ML-r²SCAN+U predicts that Cs2Mn(SO4)2·6H2O (P21/c) has a mean electron effective mass of 0.50 electron masses.
ML-r²SCAN+U predicts that Na9Mn2O7 (Pca21) has a mean electron effective mass of 1.52 electron masses.